# Predictions of a model fitted to DFT for known or invented materials (not calculations)

We ran ML-r²SCAN shifted to the HSE06 gap on CsCa$_{5}$GaN$_{3}$F$_{5}$ in P$\bar{1}$ and found that its refractive index at 589 nm (along c) is 1.93.

When NaRaY(GaO$_{3}$)$_{2}$ in R$\bar{3}$ is calculated with ML-r²SCAN shifted to the HSE06 gap, the refractive index at 589 nm (along c) is 1.84.

We ran ML-r²SCAN shifted to the HSE06 gap on monoclinic Ra2RuF8 in C2/m, #12 and found that its refractive index at 589 nm (along c) is 1.59.

We ran ML-r²SCAN shifted to the HSE06 gap on Al$_{3}$O$_{3}$(PO$_{4}$) in P31m and found that its refractive index at 589 nm (along c) is 1.61.

When KMnH$_{2}$ in Cmcm is calculated with ML-r²SCAN shifted to the HSE06 gap, the refractive index at 589 nm (along c) is 2.51.

When Na2CdSiS4 in I-4 is calculated with ML-r²SCAN+rVV10 shifted to the HSE06 gap, the refractive index at 589 nm (along c) is 2.10.

When Sr$_{2}$MgZnO$_{2}$Se$_{2}$ in P3m1 is calculated with ML-r²SCAN shifted to the HSE06 gap, the refractive index at 589 nm (along c) is 2.07.

When RbZnHfF$_{7}$ in Cmcm is calculated with ML-r²SCAN shifted to the HSE06 gap, the refractive index at 589 nm (along c) is 1.48.

We ran ML-r²SCAN shifted to the HSE06 gap on orthorhombic Sc2US6 in Immm, #71 and found that its refractive index at 589 nm (along c) is 3.43.

We ran ML-r²SCAN+rVV10 shifted to the HSE06 gap on TlV$_{7}$Se$_{4}$S$_{10}$ in R3m and found that its refractive index at 589 nm (along c) is 3.40.

When Sc$_{3}$TeBr$_{7}$ in P3m1 is calculated with ML-r²SCAN+rVV10 shifted to the HSE06 gap, the refractive index at 589 nm (along c) is 2.21.

We ran ML-r²SCAN shifted to the HSE06 gap on silver metaborate in P6$_{3}$/mmc and found that its refractive index at 589 nm (along c) is 1.91.